Estimated by a model fitted to DFT

[estimated HSE06] rutile SnO2, Sb on the Sn sublattice directly beside Cu at a site normally held by Sn (remark: shallow levels aren't counted): 0/-1 charge-state transition energy above the VBM = 1.16 eV